ML-r2SCAN+rVV10 predicts that a (011)-oriented surface of Sn4TeSe3 (space group Pmn21) (from the bulk band edges) has a VBM depth below vacuum of 4.4 eV.

ML-r2SCAN+U predicts that a (31-2)-oriented surface of CuV2O6 (space group P-1) (from the bulk band edges) has a VBM depth below vacuum of 7.7 eV.

ML-HSE06 predicts that a (010)-oriented surface of Ag3NO4 (space group C2/c) (from the bulk band edges) has a VBM depth below vacuum of 6.3 eV.

ML-HSE06 predicts that a (0001)-oriented surface of BaSr2Sb2 (space group P-3m1) (from the bulk band edges) has a VBM depth below vacuum of 3.1 eV.

ML-HSE06 predicts that a (001)-oriented surface of Ni2P2O7 (space group C2/c) (from the bulk band edges) has a VBM depth below vacuum of 9.1 eV.

ML-r2SCAN+rVV10 predicts that a (31-2)-oriented surface of Na2CeS3 (space group C2/m) (from the bulk band edges) has a VBM depth below vacuum of 5.7 eV.

ML-HSE06 gives a (110)-oriented surface of Mg2AlSbN4 (space group Pmn21) (from the bulk band edges) a VBM depth below vacuum of 5.6 eV.

ML-r²SCAN predicts that a (110)-oriented surface of NiGa2S4 (space group Imma) (from the bulk band edges) has a VBM depth below vacuum of 5.6 eV.

ML-HSE06 predicts that the (101) surface of C11H10O4 (space group P-1) (from the bulk band edges) has a VBM depth below vacuum of 6.2 eV.

ML-HSE06 predicts that a (101)-oriented surface of ZrTeS2 (space group P21/m) (from the bulk band edges) has a VBM depth below vacuum of 5.1 eV.

ML-HSE06 predicts that a (21-31)-oriented surface of CaBiO3 (space group R-3) (from the bulk band edges) has a VBM depth below vacuum of 5.3 eV.

ML-HSE06 gives the (110) surface of Na2RuGeSe4 (space group Pmn21) (from the bulk band edges) a VBM depth below vacuum of 4.5 eV.

ML-HSE06 predicts that a (112)-oriented surface of Zr2O(AsO4)2 (space group Cmce) (from the bulk band edges) has a VBM depth below vacuum of 8.9 eV.

ML-HSE06 predicts that a (100)-oriented surface of MgV4O10 (space group P21) (from the bulk band edges) has a VBM depth below vacuum of 8.0 eV.

ML-HSE06 predicts that the (114) surface of La2Nd2TiSnO10 (space group P-1) (from the bulk band edges) (remark: 4f levels left out) has a VBM depth below vacuum of 6.9 eV.

ML-r²SCAN predicts that a (110)-oriented surface of Sb2W(CN)8 (space group I4/mcm) (from the bulk band edges) has a VBM depth below vacuum of 5.6 eV.

ML-HSE06 predicts that a (103)-oriented surface of Sc2S3 (space group Fddd) (from the bulk band edges) has a VBM depth below vacuum of 6.2 eV.

ML-HSE06 gives a (11-20)-oriented surface of Ca3In(BO3)3 (space group R-3) (from the bulk band edges) a VBM depth below vacuum of 5.7 eV.

ML-r²SCAN predicts that a (100)-oriented surface of SrCaGe (space group Pnma) (from the bulk band edges) has a VBM depth below vacuum of 2.3 eV.

ML-HSE06 gives a (111)-oriented surface of Ba2Ca2As2O (space group C2/m) (from the bulk band edges) a VBM depth below vacuum of 3.1 eV.

ML-HSE06 gives a (01-12)-oriented surface of ZrMo2O8 (space group P-3m1) (from the bulk band edges) a VBM depth below vacuum of 9.8 eV.

ML-r²SCAN predicts that a (100)-oriented surface of Sr2NbN3 (space group C2/c) (from the bulk band edges) has a VBM depth below vacuum of 2.7 eV.

ML-r²SCAN gives a (311)-oriented surface of CaTi(PO4)2 (space group C2/c) (from the bulk band edges) a VBM depth below vacuum of 8.3 eV.

ML-HSE06 gives a (0001)-oriented surface of As2Te2O (space group R-3m) (from the bulk band edges) a VBM depth below vacuum of 4.9 eV.